Approximate values: calculated results with some random noise added.

Note on Mo0.75W0.25Se2 on ZrS2 (remark: this method failed a lab check: barrier for holes): barrier height for holes going from the bottom layer to the top layer with approximate r2SCAN+rVV10 with HSE06 band edges is -1.00 eV.
Our approximate r2SCAN+rVV10 with HSE06 band edges estimate of the barrier height for holes going from the bottom layer to the top layer for the 2D heterostructure HfSe2/MoSe2 (remark: this method failed a lab check: barrier for holes) is about -0.37 eV.
The table lists the approximate r2SCAN+rVV10 with HSE06 band edges barrier height for holes going from the bottom layer to the top layer for the 2D heterostructure WSSe/MoO3 (remark: unreliable, as it has next to no gap; this method failed a lab check: barrier for holes) as about -2.3 eV.
The table lists the approximate r2SCAN+rVV10 with HSE06 band edges barrier height for holes going from the bottom layer to the top layer for the 2D heterostructure ZrS3/phosphorene (remark: this method failed a lab check: barrier for holes) as 1.9 eV.
For the 2D heterostructure MoSSe/HfSe2 (remark: this method failed a lab check: barrier for holes), approximate r2SCAN+rVV10 with HSE06 band edges gives the barrier height for holes going from the bottom layer to the top layer as about -0.8 eV.
The approximate r2SCAN+rVV10 with HSE06 band edges functional places the barrier height for holes going from the bottom layer to the top layer for GaS on SnS (remark: this method failed a lab check: barrier for holes) at 2.2 eV.
[approximate r2SCAN+rVV10 with HSE06 band edges] The barrier height for holes going from the bottom layer to the top layer for the 2D heterostructure SbI3/phosphorene (remark: this method failed a lab check: barrier for holes) is about 0.90 eV.
If approximate r2SCAN+rVV10 with HSE06 band edges is used for the 2D heterostructure PtTeSe/Mo0.75W0.25S2 (remark: this method failed a lab check: barrier for holes), the resulting barrier height for holes going from the bottom layer to the top layer is -0.7 eV.
Question: For the 2D heterostructure Mo0.25W0.75Se2/ZrS2 (remark: this method failed a lab check: barrier for holes), what is the barrier height for holes going from the bottom layer to the top layer in approximate r2SCAN+rVV10 with HSE06 band edges? Answer: -1.4 eV.
Within the approximate r2SCAN+rVV10 with HSE06 band edges approximation, the barrier height for holes going from the bottom layer to the top layer for the 2D heterostructure Mo0.5W0.5Se2/SnS2 (remark: this method failed a lab check: barrier for holes) takes the value -1.60 eV.
With approximate r2SCAN+rVV10 with HSE06 band edges, the barrier height for holes going from the bottom layer to the top layer for the 2D heterostructure HfSe3/MoS2 (remark: this method failed a lab check: barrier for holes) is -0.35 eV.
We report the approximate r2SCAN+rVV10 with HSE06 band edges barrier height for holes going from the bottom layer to the top layer for the 2D heterostructure WSeTe/WTeSe (remark: this method failed a lab check: barrier for holes) as -0.7 eV.
Modelling the 2D heterostructure BN/SnS2 (remark: this method failed a lab check: barrier for holes) with approximate r2SCAN+rVV10 with HSE06 band edges, one finds that the barrier height for holes going from the bottom layer to the top layer is about -0.3 eV.
Using approximate r2SCAN+rVV10 with HSE06 band edges, we find that the barrier height for holes going from the bottom layer to the top layer for the 2D heterostructure GaSe/Mo0.25W0.75S2 (remark: this method failed a lab check: barrier for holes) is 0.51 eV.
Question: For the 2D heterostructure Sb2Te3/WSi2N4 (remark: this method failed a lab check: barrier for holes), what is the barrier height for holes going from the bottom layer to the top layer in approximate r2SCAN+rVV10 with HSE06 band edges? Answer: about -0.61 eV.
We consider the 2D heterostructure In2Se3-oct/Cu2WS4 (remark: this method failed a lab check: barrier for holes), for which the approximate r2SCAN+rVV10 with HSE06 band edges barrier height for holes going from the bottom layer to the top layer is about 0.53 eV.
